Estimated by a model fitted to DFT

Formula; Functional; Remark; Interfacial work of separation [J/m2]
cubic SrHg(100) on top of cubic LaPt2(100); ML-r2SCAN+rVV10; -; 1.99
R-3m LiPb(11-20) on Pm-3m Sc3InN(110); ML-r2SCAN+rVV10; -; 1.54
orthorhombic Nb5B6(010) on top of hexagonal Ti2GaC(10-10); ML-r2SCAN+rVV10; -; 4.13
tetragonal molybdenum dioxide (100) on top of tetragonal scandium phosphate (110); ML-r2SCAN+rVV10; this method failed a lab check: work of separation; 2.1
Ti-terminated Ti2GaC(0001) with an iron(110) overlayer; ML-r2SCAN+rVV10; this method has passed no lab check, and failed one on pairs that react; 4.83
AgMg(110) on LiF(110) (rock salt structure); ML-r2SCAN+rVV10; this method failed a lab check: a work of adhesion's change between two substrates; 0.68
I4/m Ti4O5(001) on Im-3m Na(100); ML-r2SCAN+rVV10; -; 0.58
TaN-terminated ditantalum nitride (11−21) with an aluminum(111) overlayer; ML-r2SCAN+rVV10; this method has passed no lab check, and failed one on pairs that react; 3.05
cubic yttrium dihydride (110) on top of fcc aluminum(100); ML-r2SCAN+rVV10; -; 1.45
cubic rubidium iodide (100) on top of orthorhombic copper antimony disulfide (100); ML-r2SCAN+rVV10; -; 0.22
delafossite PtCoO2(0001) on top of trigonal cadmium metaarsenate (10-10); ML-r2SCAN+rVV10; this method failed a lab check: work of separation; 3.37
tetragonal Hf3Si2(100) on top of trigonal lanthanum oxyselenide (01-11); ML-r2SCAN+rVV10; this method failed a lab check: work of separation; 1.47
orthorhombic diniobium carbide (011) on top of orthorhombic Sr3Sn2O7(100); ML-r2SCAN+rVV10; this method failed a lab check: work of separation; 1.52
R-3m PdCoO2(01-15) on I4/mmm NbPd3(112); ML-r2SCAN+rVV10; -; 3.16
L12 ThRh3(100) on top of cubic scandium trialuminide (100); ML-r2SCAN+rVV10; -; 6.63
cubic zinc sulfide (110) on top of monoclinic yttrium tantalate (001); ML-r2SCAN+rVV10; -; 0.67
P6/mmm NbAu2(11-20) on Immm K2PtS2(001); ML-r2SCAN+rVV10; this method failed a lab check: work of separation; 0.6
orthorhombic dicalcium stannide (001) on top of cubic silicon(100); ML-r2SCAN+rVV10; -; 1.79
cubic BaMoO3(110) on top of monoclinic bismuth scandate (010); ML-r2SCAN+rVV10; this method failed a lab check: work of separation; 2.28
Ta-terminated ditantalum nitride (0001) with a beryllium(0001) overlayer; ML-r2SCAN+rVV10; this method has passed no lab check, and failed one on pairs that react; 4.69
orthorhombic YGe(010) on top of trigonal Ni2In3(10-10); ML-r2SCAN+rVV10; -; 2.67
P6222 TaGe2(0001) on R-3 ZnSnF6(01-12); ML-r2SCAN+rVV10; this method failed a lab check: work of separation; 1.02
rhombohedral RbTmS2(10-14) on top of orthorhombic lanthanum yttrium oxide (001); ML-r2SCAN+rVV10; -; 1.02
cubic TmAu(111) on top of trigonal CaMg2Bi2(0001); ML-r2SCAN+rVV10; this method failed a lab check: work of separation; 1.81